# Estimates from a network trained on simulations for known or invented materials

With ML-r²SCAN, we obtain for TiPd4Zn2Sn (P4/mmm) an interband contribution to ε_2 at 0.75 eV of 32.1.
Calculations on BaBi3 (C2/m) with ML-r²SCAN yield an average volume per atom of 37.9 Å³ per atom.
Calculations on triclinic AgSiS₂ (P-1, No. 2) with ML-r²SCAN yield a vibrational free energy at 50 K of 43.2 meV per atom.
Calculations on IrRhGa4 (P4/mmm) with ML-r²SCAN yield a plasmonic quality factor −ε_1/ε_2 at 633 nm of 0.47.
Calculations on tetragonal Zn₄AlBa₄ (P4₂/nmc, No. 137) with ML-r2SCAN+rVV10 yield a ΔE_f with SOC of -0.20 eV atom⁻¹.
Calculations on hexagonal AlMgLa₃O₇ (P6₃, No. 173) with ML-r2SCAN+U+rVV10 shifted to the HSE06 gap yield an estimated absorption onset energy minus bandgap of 0.305 eV.
Calculations on orthorhombic Cu₂TiHfP₂N₂ (C222, No. 21) with ML-r²SCAN yield a negative ratio of transverse to axial strain of 0.315.
Calculations on trigonal InIr₅Ge (P3m1, No. 156) with ML-r²SCAN yield a volume-normalized absorption cross section of a small nanosphere in water (700–1350 nm) of 3.49 μm²/μm³.
With ML-r²SCAN, we obtain for BaSn2O5 (P-1) a h⁺ polaron binding energy of 318 meV.
Calculations on the hydrogen interstitial in cubic HgMg₃S₄ (P-43m, No. 215) with ML-r2SCAN, against HSE06's band edges yield a distance of the deepest charge transition level from the closer band edge of 0.54 eV.
With ML-r²SCAN, we obtain for orthorhombic AlZnTi (Cmmm, No. 65) a reflectivity (450 nm) of 47.6 %.
With ML-r²SCAN, we obtain for MnAuSe2 (R-3m) a density ρ of 7.34 g cm⁻³.